We used a machine-learned model to estimate what the named method would give for every value below; these are not calculations or measurements. Some random noise has been added.

With exchange and correlation described by estimated r2SCAN, the segregation energy (minimum dopant energy over interface sites minus its energy within the semiconductor) for the Zr5Ge3/Si(110) heterointerface hosting a single S interstitial (remark: an idealized interface) is -1.5 eV.
For the interfacial dopant segregation energy of the Mo/SiGe(001) interface with one Nb atom in an interstitial position (remark: an idealized interface), estimated r2SCAN yields -2.9 eV.
Q: What is the estimated r2SCAN interfacial segregation energy (energy at the preferred interface site, taking the semiconductor interior as zero) for Pt2Sn3 on Si(111) with one Nb atom in an interstitial position at the interface (remark: an idealized interface)? A: -2.27 eV.
In estimated r2SCAN, the interface segregation energy (referenced to the dopant inside the semiconductor, negative if the best interface site attracts it) associated with a single Sb atom replacing Ge at the interface of Ge(001) with an overlayer of Ta (remark: an idealized interface) is -0.9 eV.
Entry for ZrPt3 on Si(111) with an interstitial Co atom at the interface (remark: an idealized interface): estimated r2SCAN segregation energy (energy change on moving the dopant from inside the semiconductor to its most stable interface site) = about -2.09 eV.
The entry for an extra Li atom between lattice sites placed at the Pb (fcc)-on-SiGe(110) interface (remark: an idealized interface) records the estimated r2SCAN interfacial segregation energy as -1.3 eV.
The estimated r2SCAN functional places the dopant segregation energy (best interface site relative to the semiconductor interior, negative if the interface is preferred) for the CoSi/Si(111) interface with Sn occupying one Si site (remark: an idealized interface) at about -0.3 eV.
The dopant segregation energy (best interface site relative to the semiconductor interior, negative if the interface is preferred) that estimated r2SCAN assigns to NbRh3 on Si(001) with one Li atom in an interstitial position at the interface (remark: an idealized interface) is -0.9 eV.
In the case of a single H interstitial at the buried interface of amorphous Al2Ti2O7-covered Si(001) (remark: an idealized interface; a learned potential made the glass), the segregation energy (negative when the best interface site is more stable than a site inside the semiconductor) from estimated r2SCAN is about -0.77 eV.
System: the Mn5Ge3/SiGe(110) heterointerface hosting substitutional In on the Si site (remark: an idealized interface); functional: estimated r2SCAN; bulk-to-interface segregation energy: -1.1 eV.
Entry for C on a host lattice site at the Si(111) face beneath a layer of Ru (remark: an idealized interface): estimated r2SCAN interface segregation energy (referenced to the dopant inside the semiconductor, negative if the best interface site attracts it) = about -0.67 eV.
For a system consisting of a single Sn atom replacing Si at the amorphous Hf0.7Al0.3O1.59N0.18/SiGe(001) interface (remark: an idealized interface; a learned potential made the glass), the estimated r2SCAN best-site segregation energy is about -0.4 eV.
We consider an interface between V3Ge and Si(001) containing interstitial Fe (remark: an idealized interface), for which the estimated r2SCAN segregation energy (best interface site versus semiconductor bulk, negative values favour pile-up) is -1.8 eV.
What does estimated r2SCAN give for the segregation energy per dopant atom of Sb at a site normally held by Si at the Si(001) face beneath a layer of W (remark: an idealized interface)? -0.89 eV.
If you need the dopant segregation energy (best interface site relative to the semiconductor interior, negative if the interface is preferred) for an interstitial Pd atom located at the Si(001)/Cr boundary (remark: an idealized interface), estimated r2SCAN gives -2.09 eV.
